Rough figures, taken from calculations and perturbed at random.

Here the hole barrier from the first layer into the second for the interface of InP with In0.1875Al0.8125As0.875P0.125, pseudomorphic on InP(001) is given by approximate HSE06+SOC as about -0.1 eV.
Within the approximate HSE06+SOC approximation, the hole barrier from the first layer into the second for the interface of GaN with Al0.9375Ga0.0625N, pseudomorphic on GaN(0001) (remark: this method failed a lab check: barrier for holes) takes the value 0.5 eV.
With approximate HSE06+SOC, the hole barrier from the first layer into the second for the interface of InAs0.1875P0.8125 with InAs0.0625P0.9375, pseudomorphic on InP(001) is 0.01 eV.
If you need the hole barrier from the first layer into the second for the interface of YSc0.75In0.25O3 with LaScO3, pseudomorphic on KTaO3(001), approximate dielectric-dependent hybrid+SOC gives about -0.12 eV.
The hole barrier from the first layer into the second that approximate dielectric-dependent hybrid+SOC assigns to the interface of CaZr0.5Hf0.5O3 with PbSnO3, pseudomorphic on PbSnO3(001) is about -0.9 eV.
